Machine-learning estimates, not calculations

{"compound": "polar orthorhombic HfO2", "system": "nearest-neighbor pair of Ti substituting for Hf and Fe in place of one Hf atom", "method": "ML-HSE06", "binding energy (positive if they attract) (Fe_Hf(+1) + Ti_Hf(+1) → Fe_Hf–Ti_Hf(+2)) [eV]": 0.02}
{"compound": "β-Si3N4", "system": "nearest-neighbour pair of substitutional Ge on the Si site and the Sn-on-Si substitution", "method": "surrogate HSE06", "fixed-charge binding energy for Ge_Si(0) + Sn_Si(0) → Ge_Si–Sn_Si(0) [eV]": -0.09}
{"compound": "wurtzite AlN", "system": "Sb_Al-V_Al pair", "method": "ML-estimated HSE06", "binding energy (positive if they attract) (Sb_Al(+2) + v_Al(0) → Sb_Al–v_Al(+2)) [eV]": 0.7}
{"compound": "α-quartz SiO2", "space_group": "P3221", "system": "extra O atom between lattice sites paired with one K atom in an interstitial position at nearest-neighbour distance", "method": "surrogate HSE06", "binding energy (positive if they attract) (K_i(+1) + O_i(+1) → K_i–O_i(+2)) [eV]": -0.76}
{"compound": "monoclinic ZrO2", "space_group": "P21/c", "system": "Cu_i interstitial beside a Cd_Zr substitution", "method": "surrogate HSE06", "binding energy (positive if they attract) (Cd_Zr(-2) + Cu_i(-1) → Cd_Zr–Cu_i(-3)) [eV]": 0.19}
{"compound": "4H-SiC", "system": "K_C-S_C pair", "method": "estimated HSE06", "fixed-charge binding energy (q = +3) [eV]": -0.05}
{"compound": "α-Al2O3", "system": "Be_Al-Y_Al complex", "method": "ML-predicted HSE06", "pair binding energy (Be_Al(+1) + Y_Al(0) → Be_Al–Y_Al(+1)) [eV]": 0.7}
{"compound": "diamond cubic Si", "system": "Cl_i interstitial next to a Na atom at an interstitial site", "method": "ML-HSE06", "binding energy (positive if they attract) (Cl_i(0) + Na_i(+1) + e⁻ → Cl_i–Na_i(0)) [eV]": 0.6}